Crystal & Functional & Valence offset (film less substrate) [eV] \\
\hline
MgBr2(0001) [P-3m1]/ZnS(110) [F-43m] & ML-r2SCAN+rVV10 with HSE06 band edges & -1.20 \\